Surrogate-model predictions for known or invented materials (not simulated directly):

Task: estimate the ML-r²SCAN+rVV10 result for a neutral V vacancy in VGa3Sb4 [P-43m] (V-rich).
Answer: E_f 1.8 eV